Calculated results with some random noise added

1. monoclinic InGaZnO4 (P2/m), magnesium dopant on a zinc site paired with the gallium vacancy, compositionally ordered alloy: approximate hybrid DFT (HSE06) (remark: v_Ga can rearrange into a lower defect) binding energy (positive if they attract) (Mg_Zn(0) + v_Ga(-3) → Mg_Zn–v_Ga(-3)) 0.31 eV
2. α-quartz SiO2 (P3221), Al on Si's site next to interstitial Cu: approximate hybrid DFT (HSE06) (remark: the host may rearrange around Al_Si–Cu_i(-2); the host may rearrange around Cu_i(-1)) binding energy (positive if they attract) (Al_Si(-1) + Cu_i(-1) → Al_Si–Cu_i(-2)) -0.2 eV
3. GaAs, indium dopant on a gallium site paired with a magnesium dopant on a gallium site: approximate hybrid DFT (HSE06) binding energy (positive if they attract) (between neutral defects) -0.42 eV
4. hexagonal La2O3 (P-3m1), fluorine dopant on an oxygen site paired with a germanium dopant on a lanthanum site: approximate hybrid DFT (HSE06) binding energy (positive if they attract) (F_O(+1) + Ge_La(+1) → F_O–Ge_La(+2)) 0.13 eV
5. polar orthorhombic HfO2 (Pca2_1), magnesium dopant on a hafnium site paired with a strontium dopant on a hafnium site: approximate hybrid DFT (HSE06) (remark: the host may rearrange around Mg_Hf–Sr_Hf(0); the host may rearrange around Mg_Hf(+1); the host may rearrange around Sr_Hf(+2)) binding energy (positive if they attract) (Fermi level at the host's own trapped hole's level) 0.43 eV
6. Si, sulfur on a lattice site paired with oxygen in an interstitial position: approximate hybrid DFT (HSE06) binding energy (positive if they attract) (S_Si(+2) + O_i(0) → S_Si–O_i(+2)) 0 eV
7. diamond (C), arsenic on a lattice site paired with hydrogen in an interstitial position: approximate hybrid DFT (HSE06) binding energy (positive if they attract) (As_C(+1) + H_i(0) → As_C–H_i(+1)) -0.23 eV
8. alpha-Al2O3 (R-3c), Ca on Al's site next to Cl on O's site: approximate hybrid DFT (HSE06) binding energy (positive if they attract) (Ca_Al(0) + Cl_O(+1) → Ca_Al–Cl_O(+1)) 0.73 eV
9. monoclinic ZrO2 (P2_1/c), nitrogen dopant on an oxygen site paired with a nitrogen dopant on an oxygen site: approximate hybrid DFT (HSE06) (remark: N_O–N_O(+6) may not be converged) binding energy (positive if they attract) (Fermi level at the host's own trapped hole's level) -2.18 eV
10. hexagonal BN, aluminum dopant on a boron site paired with a carbon dopant on a boron site: approximate hybrid DFT (HSE06) binding energy (positive if they attract) (between neutral defects) 0.22 eV
11. β-Si3N4 (P6_3/m), hafnium dopant on a silicon site paired with an oxygen dopant on a nitrogen site: approximate hybrid DFT (HSE06) (remark: the host may rearrange around Hf_Si–O_N(-1); the host may rearrange around O_N(-1)) binding energy (positive if they attract) (Hf_Si(0) + O_N(-1) → Hf_Si–O_N(-1)) 0.89 eV
12. GaN, lithium dopant on a gallium site paired with a sulfur dopant on a nitrogen site: approximate hybrid DFT (HSE06) binding energy (positive if they attract) (Li_Ga(0) + S_N(+1) → Li_Ga–S_N(+1)) 0.53 eV
13. 4H-SiC, germanium dopant on a silicon site paired with a germanium dopant on a silicon site: approximate hybrid DFT (HSE06) binding energy (positive if they attract) (between neutral defects) 0.43 eV
14. Cu2O (Pn-3m), Mg on Cu's site next to N on O's site: approximate hybrid DFT (HSE06) (remark: Mg_Cu–N_O(0) has rearranged away from the named sites) binding energy (positive if they attract) (between neutral defects) 2.5 eV
15. cubic In2O3, hafnium dopant on an indium site paired with a silicon dopant on an indium site: approximate hybrid DFT (HSE06) binding energy (positive if they attract) (between neutral defects) 0.2 eV
16. monoclinic Ga2O3, iron dopant on a gallium site paired with a zinc dopant on a gallium site: approximate hybrid DFT (HSE06) binding energy (positive if they attract) (Fermi level at the host's own trapped hole's level) 0.11 eV